A fitted model's guesses for possibly hypothetical materials (not calculations).

Crystal, Symmetry, Theory, Bulk modulus [GPa]
hexagonal K₆Na₃GaSb₄, "P6₃/mmc, No. 194", ML-r2SCAN+rVV10, 19.2
orthorhombic Mn₄CuAl₃, "Pmmm, No. 47", ML-r2SCAN meta-GGA, 98
monoclinic Bi₅O₉, "C2/c, No. 15", ML-r2SCAN meta-GGA, 85
trigonal LuPa₂BiSO₆, "P3̄, No. 147", ML-r2SCAN meta-GGA, 123
orthorhombic Rh₅Al₂Si, "Pbam, No. 55", ML-r2SCAN meta-GGA, 230
orthorhombic SrPr₃O₄, "Cmmm, No. 65", ML-r2SCAN+rVV10, 136
monoclinic Ti₅NbGe₆C₂N₁₂, "C2, No. 5", ML-r2SCAN meta-GGA, 157
monoclinic Zr₂VNiGe₃, "P2/m, No. 10", ML-r2SCAN meta-GGA, 144
monoclinic Ag₃Zn₂PaO₆, "C2/m, No. 12", ML-r2SCAN meta-GGA, 120
Mg2CuSi, P21/m, ML-r2SCAN meta-GGA, 70
rhombohedral ScCrF₆, "R3̄, No. 148", ML-r2SCAN+U, 21.3
HoH3Ru4, R-3m, ML-r2SCAN meta-GGA, 215
orthorhombic BaCr₂Te₄, "Pmmn, No. 59", ML-r2SCAN meta-GGA, 37.6
orthorhombic Sc₃PS₂, "Immm, No. 71", ML-r2SCAN meta-GGA, 103
rhombohedral ordered Sc₂In₀.₅Ga₀.₅Au, "R3m, No. 160", ML-r2SCAN meta-GGA, 92
monoclinic La₆InN₃O₂, "Cm, No. 8", ML-DFT (PBEsol), 93